Surrogate-model predictions

Compound & Symmetry & Case & Theory & Result \\
\hline
hexagonal lanthana & - & vacancy-phosphorus pair (V_O–P_La) & ML-predicted HSE06 & pairing energy for neutral defects (positive if bound) 0.71 eV \\
zinc blende indium phosphide & No. 216 & chromium-silicon pair (Cr_i–Si_P) & ML-estimated HSE06 & pairing energy for EF = Ev + Eg/2 (positive if bound) 0.76 eV \\
β-silicon nitride & - & sodium-magnesium pair (Na_i–Mg_Si) & ML-HSE06 & pairing energy for (Mg_Si-Na_i)^{×} formed from Mg_Si′ + Na_i^{•} (positive if bound) 1 eV \\
m-hafnia & - & sodium-carbon pair (Na_i–C_i) & ML-predicted HSE06 & pairing energy for EF = Ev + Eg/2 (positive if bound) 0.05 eV \\
hafnium silicate & No. 141 & tellurium-aluminum pair (Te_O–Al_Si) & ML-estimated HSE06 & pairing energy for neutral defects (positive if bound) 2.17 eV \\
α-quartz silica & - & lithium-germanium pair (Li_i–Ge_Si) & estimated HSE06 & pairing energy for (Ge_Si-Li_i)′ formed from Ge_Si^{×} + Li_i′ (positive if bound) 2.65 eV \\
wurtzite zinc oxide & - & germanium-aluminum pair (Ge_Zn–Al_Zn) & surrogate HSE06 & pairing energy for neutral defects (positive if bound) -0.02 eV \\
hexagonal germania & - & selenium-hafnium pair (Se_O–Hf_Ge) & ML-predicted HSE06 & pairing energy for (Hf_Ge-Se_O)^{•} formed from Hf_Ge^{×} + Se_O^{•} (positive if bound) 0.28 eV \\